Output of a DFT surrogate for known or invented materials.

With ML-HSE06 with spin–orbit coupling, we obtain for the In0.375Ga0.625As0.4375Sb0.5625–InAs heterointerface on a (001) InP0.75Sb0.25 substrate (remark: this method failed a lab check) a CBO (InAs relative to In0.375Ga0.625As0.4375Sb0.5625) of -0.44 eV.
With ML-r2SCAN+rVV10 with HSE06 band edges, we obtain for MoSi2(001) on top of SnO2(100) (remark: this method failed a lab check) an electron injection barrier of -0.42 eV.
Calculations on Ga30.1Al7.3Zn3.3O59.3 glass with ML-r2SCAN+rVV10 (remark: a learned potential made the glass) yield a density (d) of 4.89 g/cm^3.
Calculations on CeMnCoSi6 (space group R3m) with ML-r²SCAN yield a ΔEf of -0.37 eV/atom.